Output of a DFT surrogate (not simulated directly).

Compound, Space group, System, Theory, Remark, Result
CrO4Sn2Sr6, Im-3m, "Sr–Sn exchange defect, charge: 0", ML-r²SCAN+rVV10, -, close anti-site pair energy 4.57 eV
Fe4Mn3S24V6(010), P-1, from the bulk band edges, ML-r²SCAN+U, -, ionization energy 6.06 eV
FeRh2S4, Fd-3m, "Rh and S on each other's sites, charge: 0", ML-r²SCAN+rVV10, -, close anti-site pair energy 3.77 eV
MgSc2Se4, Fd-3m, "(110) surface, from the bulk band edges", ML-r2SCAN, -, ionization energy 6.10 eV
Ag20Co2Cu6Ni3Y4, P-3, -, ML-r2SCAN, -, plasma energy ħω_p 3.34 eV
Mo (110)/1L-MoTe2 junction, -, -, ML-r²SCAN+rVV10, -, unrelaxed work of separation W_sep 1.59 J m⁻²
amorphous Hf0.52La0.39Zr0.09O0.79N0.68, -, -, ML-r2SCAN, a learned potential made the glass, static dielectric constant ε0 25.2
Cr3Ga/α-Ga2O3 (0001) stack, -, -, ML-r2SCAN, -, interface energy per unit area 1.91 J m⁻²